These calculated values have been blurred a little, so none is exact

Compound; Symmetry; Case; Method; Remark; Result
α-quartz SiO2; -; Cu-S pair (Cu_i–S_O); approximate HSE06 hybrid DFT; -; binding energy (positive if they attract) (between neutral defects) 0.66 eV
theta-Al2O3; -; H-N pair (H_i–N_O); approximate HSE06 hybrid DFT; -; binding energy (positive if they attract) (N_O(-1) + H_i(+1) → N_O–H_i(0)) 2.19 eV
GaN; -; P-In pair (PN–InGa); approximate HSE06 hybrid DFT; -; binding energy (positive if they attract) (In_Ga(0) + P_N(+1) → In_Ga–P_N(+1)) 0.04 eV
monoclinic HfO2; #14; S-Lu pair (SO–LuHf); approximate HSE06 hybrid DFT; a level of Lu_Hf–S_O may be missing; binding energy (positive if they attract) (Lu_Hf(-1) + S_O(+4) → Lu_Hf–S_O(+3)) 1.31 eV
wurtzite AlN; P63mc; Ti on Al's site next to interstitial H; approximate HSE06 hybrid DFT; -; binding energy (positive if they attract) (Ti_Al(+1) + H_i(+1) → Ti_Al–H_i(+2)) -0.17 eV